A fitted model's guesses for known or invented materials (not first-principles results):

When tetragonal FePd(100)/cubic BaSnO3(110) is calculated with ML-r2SCAN+rVV10 (remark: this method failed a lab check), the work of separation is 2.1 J/m².

We ran ML-r2SCAN+rVV10 on cubic K3OI(100)/rhombohedral Bi2Se3(0001) (remark: this method failed a lab check) and found that its work of separation is 0.7 J/m².

We ran ML-r2SCAN+rVV10 on tetragonal Mo3B2(201)/cubic CdTe(110) (remark: this method failed a lab check) and found that its work of separation is 1.5 J/m².

When hexagonal Pt2B(0001)/hexagonal Ti3Al(0001) is calculated with ML-r2SCAN+rVV10 (remark: this method failed a lab check), the work of separation is 5.1 J/m².

We ran ML-r2SCAN+rVV10 on rhombohedral BaSnF6(10-10)/K2TeO4(010) [Pnma] (remark: this method failed a lab check) and found that its work of separation is 0.7 J/m².

When trigonal HfTe2(0001)/cubic AuZn(110) is calculated with ML-r2SCAN+rVV10 (remark: this method failed a lab check), the work of separation is 0.6 J/m².

When cubic Li2S(111)/rhombohedral CaSnF6(01-12) is calculated with ML-r2SCAN+rVV10 (remark: this method failed a lab check), the work of separation is 0.4 J/m².

When cubic NaF(100)/InSe(0001) [P-6m2] is calculated with ML-r2SCAN+rVV10 (remark: this method failed a lab check), the work of separation is 0.2 J/m².

When monoclinic Y2SiO5(20-1)/4H SiC(11-20) is calculated with ML-r2SCAN+rVV10 (remark: this method failed a lab check), the work of separation is 1.8 J/m².

We ran ML-r2SCAN+rVV10 on tetragonal Na4OI2(001)/tetragonal Ba2OTe(001) (remark: this method failed a lab check) and found that its work of separation is 0.3 J/m².

We ran ML-r2SCAN+rVV10 on tetragonal Ta5Ge3(110)/trigonal Mg4Ta2O9(0001) (remark: this method failed a lab check) and found that its work of separation is 1.8 J/m².

When orthorhombic PtGe2(110)/tetragonal Ba2CaWO6(112), lattice match 3 is calculated with ML-r2SCAN+rVV10 (remark: this method failed a lab check), the work of separation is 1.0 J/m².

We ran ML-r2SCAN+rVV10 on orthorhombic Zr3AlN(001)/tetragonal V3B2(201) (remark: this method failed a lab check) and found that its work of separation is 3.9 J/m².

When cubic ScRh3(100)/tetragonal AgGaS2(110) is calculated with ML-r2SCAN+rVV10 (remark: this method failed a lab check), the work of separation is 2.6 J/m².

We ran ML-r2SCAN+rVV10 on orthorhombic CaCl2(010)/cubic HfB12(111) (remark: this method failed a lab check) and found that its work of separation is 0.8 J/m².

When I4/mmm Cs2HgO2(110) on P-3m1 Tm2O2S(01-11) is calculated with ML-r2SCAN+rVV10 (remark: this method failed a lab check), the work of separation is 0.6 J/m².

We ran ML-r2SCAN+rVV10 on rhombohedral LaCuO2(01-12)/tetragonal CaO2(001) (remark: this method failed a lab check) and found that its work of separation is 0.7 J/m².

We ran ML-r2SCAN+rVV10 on P63/mmc Al5C3N(0001) on Fm-3m RbH(100) (remark: this method failed a lab check) and found that its work of separation is 0.4 J/m².

We ran ML-r2SCAN+rVV10 on Fm-3m Na2Te(110) on Pnma Ca3SiO(001) (remark: this method failed a lab check) and found that its work of separation is 0.7 J/m².

When P-3m1 CaCd2P2(0001) on I41/amd HfSiO4(101) is calculated with ML-r2SCAN+rVV10 (remark: this method failed a lab check), the work of separation is 1.1 J/m².

We ran ML-r2SCAN+rVV10 on P43212 ZnP2(001) on P63/mmc MoSe2(0001) (remark: this method failed a lab check) and found that its work of separation is 0.4 J/m².

We ran ML-r2SCAN+rVV10 on cubic Cu3Au(111)/cubic YRh2(111) (remark: this method failed a lab check) and found that its work of separation is 3.2 J/m².

When Pnma SrHfO3(010) on P6/mmm NdGa2(10-12) is calculated with ML-r2SCAN+rVV10 (remark: this method failed a lab check), the work of separation is 1.9 J/m².

We ran ML-r2SCAN+rVV10 on orthorhombic CaTiO3(100)/cubic NiO(100) (remark: this method failed a lab check) and found that its work of separation is 1.2 J/m².

We ran ML-r2SCAN+rVV10 on hexagonal Tl(10-10)/cubic YP(100) (remark: this method failed a lab check) and found that its work of separation is 0.8 J/m².

We ran ML-r2SCAN+rVV10 on Pmc21 AlInN2(010) [wurtzite (10-10)] on C2/m NbAs2(001) (remark: this method failed a lab check) and found that its work of separation is 2.6 J/m².

We ran ML-r2SCAN+rVV10 on cubic FeSi(100)/cubic Si(111) (remark: this method failed a lab check) and found that its work of separation is 3.2 J/m².

We ran ML-r2SCAN+rVV10 on orthorhombic IrSi(011)/monoclinic V2O5(001) (remark: this method failed a lab check) and found that its work of separation is 1.4 J/m².

We ran ML-r2SCAN+rVV10 on tetragonal AgAuF4(112)/tetragonal ThOTe(001) (remark: this method failed a lab check) and found that its work of separation is 0.9 J/m².

We ran ML-r2SCAN+rVV10 on cubic VFeSb(110)/rhombohedral Al6Ge5(11-20) (remark: this method failed a lab check) and found that its work of separation is 2.9 J/m².

We ran ML-r2SCAN+rVV10 on cubic YMg(100)/cubic Si(100) (remark: this method failed a lab check) and found that its work of separation is 3.0 J/m².

When orthorhombic InGaN2(100) [wurtzite (11-20)]/cubic Pd3Sn(100) is calculated with ML-r2SCAN+rVV10 (remark: this method failed a lab check), the work of separation is 2.8 J/m².